Estimated by a model fitted to DFT

Within surrogate r²SCAN+rVV10, Co(0001) on O-ended PtCoO2(0001) (delafossite structure) (remark: this method has passed no lab check, and failed one on pairs that react) is found to have an ideal work of separation (W_sep) of 3.39 J m-2. Within surrogate r²SCAN+rVV10, cubic Po (100)/cubic Ag2O (110) (remark: this method failed a lab check: work of separation) is found to have a separation work of 1.1 J m-2. Within surrogate r²SCAN+rVV10, trigonal Sc2C (0001)/cubic CuBr (110) (remark: this method failed a lab check: work of separation) is found to have a separation work of 2.17 J m-2. I41/amd YSi2(001) on Immm LiC(101) was studied in surrogate r²SCAN+rVV10 (remark: this method failed a lab check: work of separation), where its separation work equals 0.47 J m-2. the Zn (0001)/Sn-terminated SrSnO3 (010) (orthorhombic perovskite type) interface was studied in surrogate r²SCAN+rVV10 (remark: this method failed a lab check: a work of adhesion's change between two substrates), where its ideal work of separation (W_sep) equals 1.23 J m-2. rhombohedral Bi (0001)/hexagonal TaB2 (10-11) was studied in surrogate r²SCAN+rVV10, where its separation work equals 0.87 J m-2. hexagonal Cd (0001)/cubic Fe3Si (111) was studied in surrogate r²SCAN+rVV10, where its separation work equals 2.07 J m-2. Within surrogate r²SCAN+rVV10, tetragonal Hf2Si (211)/rhombohedral MoS2 (0001) (remark: this method failed a lab check: work of separation) is found to have a separation work of 1.17 J m-2. tetragonal Zr5Te4 (100)/rhombohedral Bi2GeTe4 (0001) was studied in surrogate r²SCAN+rVV10 (remark: this method failed a lab check: work of separation), where its separation work equals 0.36 J m-2. Within surrogate r²SCAN+rVV10, tetragonal Hf3Te2 (001)/cubic YN (100) (remark: this method failed a lab check: work of separation) is found to have a separation work of 0.58 J m-2. Within surrogate r²SCAN+rVV10, orthorhombic SiS2 (010)/cubic Na2O (110) is found to have a separation work of 0.28 J m-2. cubic PrMg (110)/tetragonal Ta3B2 (100) was studied in surrogate r²SCAN+rVV10, where its separation work equals 3.02 J m-2. hexagonal Er (0001)/orthorhombic PdSi (111) was studied in surrogate r²SCAN+rVV10, where its separation work equals 3.52 J m-2. Within surrogate r²SCAN+rVV10, tetragonal CoPt (101)/orthorhombic TiB (101) is found to have a separation work of 4.62 J m-2. rhombohedral Mo3Te4 (10-11)/TiSi2 (010) (Cmcm) was studied in surrogate r²SCAN+rVV10, where its separation work equals 1.68 J m-2. tetragonal MoO2 (101)/trigonal Sb2Te (0001) was studied in surrogate r²SCAN+rVV10, where its separation work equals 0.74 J m-2. Within surrogate r²SCAN+rVV10, Cmc21 WP2(021) on Pmc21 AlGaN2(010) [wurtzite (10-10)] (remark: this method failed a lab check: work of separation) is found to have a separation work of 1.83 J m-2. P42/nmc ZrO2(101) on Pna21 CdP2(100) was studied in surrogate r²SCAN+rVV10, where its separation work equals 0.59 J m-2. Within surrogate r²SCAN+rVV10, cubic Pd (110)/hexagonal NiSb (10-10) is found to have a separation work of 2.98 J m-2. tetragonal MnF2 (110)/tetragonal RuIn3 (101) was studied in surrogate r²SCAN+rVV10, where its separation work equals 0.98 J m-2. Cc Cu2SiSe3(010) on Pnma MoO3(100) was studied in surrogate r²SCAN+rVV10, where its separation work equals 0.66 J m-2. Within surrogate r²SCAN+rVV10, tetragonal IrO2 (100)/tetragonal WSi2 (001) is found to have a separation work of 3.7 J m-2. hexagonal Re (0001)/tetragonal MgF2 (100) was studied in surrogate r²SCAN+rVV10 (remark: this method failed a lab check: work of separation), where its separation work equals 0.46 J m-2. Within surrogate r²SCAN+rVV10, hexagonal WC (11-20)/tetragonal Pd4Se (100) is found to have a separation work of 4.55 J m-2. Within surrogate r²SCAN+rVV10, cubic PbSe (110)/cubic InAs (110) is found to have a separation work of 0.91 J m-2. Within surrogate r²SCAN+rVV10, TiSi2 (001) (Fddd)/trigonal MgO2H2 (0001) (remark: this method failed a lab check: work of separation) is found to have a separation work of 0.44 J m-2. Within surrogate r²SCAN+rVV10, hexagonal Hf (10-10)/cubic HfRu (110) is found to have a separation work of 4.02 J m-2. cubic ZrB12 (100)/cubic Ag (100) was studied in surrogate r²SCAN+rVV10, where its separation work equals 1.96 J m-2. Within surrogate r²SCAN+rVV10, Pmmn Cu3Sn(100) on Pm-3m TiRe(110) is found to have a separation work of 3.6 J m-2. Within surrogate r²SCAN+rVV10, tetragonal Ni2B (101)/orthorhombic Cu2CdSiS4 (110) (remark: this method failed a lab check: work of separation) is found to have a separation work of 1.6 J m-2. Within surrogate r²SCAN+rVV10, cubic Fe (110)/cubic AlAs (110) (remark: this method failed a lab check: work of separation) is found to have a separation work of 2.29 J m-2. orthorhombic NiSb2 (101)/tetragonal PdS (101) was studied in surrogate r²SCAN+rVV10 (remark: this method failed a lab check: work of separation), where its separation work equals 1.14 J m-2.